Calculated results with some random noise added

When La on Zr's site next to W on Hf's site in HfZrO4 (Pc) (an ordered alloy) is calculated with approximate HSE, the complex binding energy for (La_Zr-W_Hf)^2- formed from La_Zr^- + W_Hf^- (positive = bound) is 0.04 eV. When the Ga_Al-C_Al complex in alpha-alumina (R-3c, #167) is calculated with approximate HSE, the complex binding energy for (C_Al-Ga_Al)^3+ formed from C_Al^3+ + Ga_Al^0 (positive = bound) is 0.05 eV. When the Si_Y-Ca_Y complex in bixbyite yttrium oxide is calculated with approximate HSE, the complex binding energy for (Ca_Y-Si_Y)^0 formed from Ca_Y^- + Si_Y^+ (positive = bound) is 0.21 eV. When Si on C's site next to vanadium (V, which isn't a vacancy) on Si's site in 4H-SiC (P63mc) is calculated with approximate HSE, the complex binding energy for (Si_C-vanadium_Si)^- formed from Si_C^0 + vanadium_Si^- (positive = bound) is 0.77 eV.